Surrogate-model predictions

Compound & Space group & Case & Functional & Remark & Result \\
\hline
ferroelectric orthorhombic HfO$_{2}$ & - & complex formed by an O vacancy defect and a substitutional Te impurity at the O site & ML-predicted HSE & shallow levels aren't counted & transition level above valence band (+2/+1) 4.13 eV \\
4H-SiC & P6$_{3}$mc & complex formed by a substitutional S impurity at the Si site and a substitutional Mg impurity at the Si site & ML-predicted HSE & shallow levels aren't counted & transition level above valence band (-1/-2) 3.06 eV \\